ML estimates for known or invented materials (not calculations).

[ML-HSE06 + spin-orbit coupling] GaAs/Al0.8125Ga0.1875P0.875Sb0.125 heterojunction, coherently strained to (110)-oriented GaAs (remark: this method failed a lab check): CBO (Al0.8125Ga0.1875P0.875Sb0.125 − GaAs) = -0.1 eV